compound & functional & remark & static dielectric constant \\
\hline
non-crystalline Zr-Zn-Ge-O (cation ratio Zr:Zn:Ge = 43:39:18) & ML-r²SCAN & a learned potential made the glass & 17 \\